| Compound | Method | Remark | Result |
|---|---|---|---|
| half-Heusler DyNiBi | ML-DFT-r2SCAN | - | mean lattice thermal conductivity with one isotope of each element at 300 K by the Boltzmann equation in r2SCAN 10.0 W/(m K) |
| Mg-terminated cubic perovskite-structured KMgF3 (001) with a CuPd (110) overlayer | ML-r2SCAN+rVV10 | this method failed a lab check | work of separation 0.60 J/m² |